Surrogate-model predictions for possibly hypothetical materials (not simulated directly).

[ML-r2SCAN meta-GGA] amorphous Fe87La8Y5 oxynitride with 50% N (remark: a learned potential made the glass): low-frequency dielectric constant = 18.6